Si5As6O25 in P-1, As and Si on each other's sites, charge: 0 | ML-r2SCAN meta-GGA | energy to exchange two nearby atoms 1.02 eV
CoCuGa in Pnma, No. 62 | ML-GGA-PBEsol | formation energy -0.12 eV/atom